{"formula": "rhombohedral scandium rhodium silicide ScRh3Si7", "sg": "R-3c", "xc": "ML-r2SCAN", "plasma frequency [eV]": 1.58}
{"formula": "orthorhombic Fe5Rh3 intermetallic", "sg": "Cmmm", "case": "(221) facet", "xc": "ML-r2SCAN", "CO adsorption energy using the regularized-restored SCAN (r²SCAN) functional [eV]": -1.92}
{"formula": "monoclinic ScSbSe3", "sg": "P2_1/m", "xc": "ML-r2SCAN", "average electron effective mass [m_e]": 0.81}
{"formula": "Fe(110)/MoSi2N4 monolayer junction", "xc": "ML-r²SCAN+rVV10 with HSE06 band edges", "remark": "this method failed a lab check", "electron Schottky barrier [eV]": 0.33}
{"formula": "a-SiO2 covered by Pt3Ni", "xc": "ML-r2SCAN", "remark": "a learned potential made the glass", "W_sep (unrelaxed) [J m-2]": 0.53}
{"formula": "chalcocyanite (CuSO4)", "case": "(001) facet", "xc": "ML-r²SCAN+U+rVV10", "ionization energy [eV]": 8.29}
{"formula": "a-ZrO2 covered by Ir3Cu", "xc": "ML-r2SCAN", "remark": "a learned potential made the glass; this method failed a lab check", "effective gate work function φ_m,eff [eV]": 4.67}
{"formula": "Zn16ZrGe8Si7N32", "sg": "P1", "xc": "ML-r2SCAN", "hole effective mass [m_e]": 1.97}